Surrogate-model predictions

{"formula": "polar orthorhombic HfO2", "sg": "Pca21", "case": "Li on Hf's site next to Sr on Hf's site", "xc": "ML-HSE06", "remark": "shallow levels aren't counted", "thermodynamic -3/-5 level above the valence band [eV]": 2.38}
{"formula": "4H-SiC", "case": "W interstitial with charge +2", "xc": "ML-estimated r2SCAN", "migration barrier [eV]": 2.45}